Machine-learning estimates, not calculations

{"formula": "P63/mmc MoSe2(0001) on P212121 BaGeO3(001)", "xc": "ML-predicted r²SCAN+rVV10", "work of separation [J/m²]": 0.4}
{"formula": "SiO2(001) (P41212) on a BaNiF6(10-10) (R-3m) substrate", "xc": "ML-predicted r²SCAN+rVV10", "work of separation [J/m²]": 1.5}
{"formula": "Nb(111) (Im-3m) on a KYS2(0001) (R-3m) substrate", "xc": "ML-predicted r²SCAN+rVV10", "remark": "this method failed a lab check: work of separation", "work of separation [J/m²]": 0.3}
{"formula": "NdGa2(0001) (P6/mmm) on an YNi2(100) (Fd-3m) substrate", "xc": "ML-predicted r²SCAN+rVV10", "work of separation [J/m²]": 3}